| Formula | Symmetry | Method | Result |
|---|---|---|---|
| CsFeW2O8 | P21 | ML-r2SCAN+U and HSE06 | clamped-ion dielectric permittivity ε(∞) 3.6 |
| Li3Rh3Hf2Sn2 | R-3m | ML-r2SCAN | estimated band-gap energy 0.6 eV |
| CaBeZn2Ga4 | R-3m | ML-r2SCAN | shear modulus G 34 GPa |
| Zr(0001)/InSe monolayer | - | ML-r2SCAN+rVV10 | unrelaxed work of separation W$_{sep}$ 4.9 J/m² |